Surrogate-model predictions

orthorhombic SrRuO3(010) with a tetragonal TiAl3(001) overlayer by estimated r2SCAN+rVV10 => work of separation 5.04 J/m²
tetragonal Ti2N(111) with a cubic Co2MnSi(111) overlayer by estimated r2SCAN+rVV10 => work of separation 4.28 J/m²
tetragonal WSi2(101) with a fcc Rh(110) overlayer by estimated r2SCAN+rVV10 => work of separation 5.15 J/m²
cubic Ni3Ge(100) with a TiSi2(010) [Fddd] overlayer by estimated r2SCAN+rVV10 => work of separation 5.08 J/m²
tetragonal BaMoO4(001) with a monoclinic Ni3Sn4(001) overlayer by estimated r2SCAN+rVV10 (remark: this method failed a lab check: work of separation) => work of separation 0.57 J/m²
cubic SrTiO3(110) with an orthorhombic Cr3C2(001) overlayer by estimated r2SCAN+rVV10 (remark: this method failed a lab check: work of separation) => work of separation 2.14 J/m²
tetragonal TlInSe2(211) with a 413 MAX phase AlTi4N3(0001) overlayer by estimated r2SCAN+rVV10 (remark: this method failed a lab check: work of separation) => work of separation 2.78 J/m²
orthorhombic BaMgF4(010) with an orthorhombic Ru2Si(010) overlayer by estimated r2SCAN+rVV10 (remark: this method failed a lab check: work of separation) => work of separation 0.54 J/m²
hexagonal WB2(0001) with a rhombohedral Ti8C5(01-15) overlayer by estimated r2SCAN+rVV10 => work of separation 4.4 J/m²
cubic InSb(111)A with a C15 LuIr2(111) overlayer by estimated r2SCAN+rVV10 (remark: this method failed a lab check: work of separation) => work of separation 2.53 J/m²
monazite NdPO4(010) with a bcc W(110) overlayer by estimated r2SCAN+rVV10 (remark: this method failed a lab check: work of separation) => work of separation 1.2 J/m²
I4/mmm TiAl3(001) on I-42d CuBSe2(101) by estimated r2SCAN+rVV10 (remark: this method failed a lab check: work of separation) => work of separation 2.13 J/m²
tetragonal CaMoO4(101) with a CrB-type NiB(110) overlayer by estimated r2SCAN+rVV10 (remark: this method failed a lab check: work of separation) => work of separation 0.88 J/m²
Immm Nb3B4(001) on P21/c TaON(11-1) by estimated r2SCAN+rVV10 (remark: this method failed a lab check: work of separation) => work of separation 3.15 J/m²
monoclinic La2Si2O7(001) with a C15 YRh2(111) overlayer by estimated r2SCAN+rVV10 (remark: this method failed a lab check: work of separation) => work of separation 1.88 J/m²
Cmcm FeAl6(100) on F-43m ScPdSb(110) by estimated r2SCAN+rVV10 (remark: this method failed a lab check: work of separation) => work of separation 2.22 J/m²